Approximate values: calculated results with some random noise added.

The short answer is that the approximate HSE06 binding energy (positive if they attract) (between neutral defects) for the H_{i}–V_{Hf} center in monoclinic HfO2 (P21/c, no. 14) (remark: the host may rearrange around v_Hf–H_i(0); the host may rearrange around v_Hf(0)) is 5.5 eV.
The value we adopt for the approximate HSE06 binding energy (positive if they attract) (between neutral defects) of the Si_{Zn}–Al_{Zn} center in wurtzite ZnO is about -1.4 eV.
We consider B on Ge's site next to C on Si's site in zinc-blende SiGe (F-43m, an ordered alloy) (remark: B_Ge–C_Si(-1) can rearrange into a lower defect; C_Si(0) can rearrange into a lower defect), for which the approximate HSE06 binding energy (positive if they attract) (between neutral defects) is -0.20 eV.
If approximate HSE06 is used for In on Cd's site next to a vacancy of Cd in zinc-blende CdTe (F-43m), the resulting binding energy (positive if they attract) (between neutral defects) is 1.16 eV.
The short answer is that the approximate HSE06 binding energy (positive if they attract) (between neutral defects) for the In_{Ga}–Cd_{Ga} center in hexagonal GaN is about -0.4 eV.
Approximate HSE06 | the Sc_{Al}–Ge_{Al} center in wurtzite AlN (P63mc, no. 186) | binding energy (positive if they attract) (between neutral defects) | 0.59 eV
If approximate HSE06 is used for the O_{i}–Sn_{Si} center in diamond cubic Si (Fd-3m, no. 227), the resulting binding energy (positive if they attract) (between neutral defects) is about 0.00 eV.
Applied to the V_{In}–Si_{In} center in zincblende InP (remark: Si_In–v_In can rearrange into a lower defect; v_In(0) can rearrange into a lower defect; the host may rearrange around v_In(0); v_In can rearrange into a lower defect), approximate HSE06 gives the binding energy (positive if they attract) (between neutral defects) as 1.07 eV.
Approximate HSE06 puts the binding energy (positive if they attract) (between neutral defects) for the V_{Sn}–V_{O} center in cassiterite (SnO2) (remark: v_O–v_Sn can rearrange into a lower defect; v_Sn(0) can rearrange into a lower defect; the host may rearrange around v_Sn(0); v_Sn can rearrange into a lower defect) at 4.0 eV.
